According to ML-DFT-HSE06, Lu5CrN6 in C2/m has an effective mass (holes) of 0.9 m_0.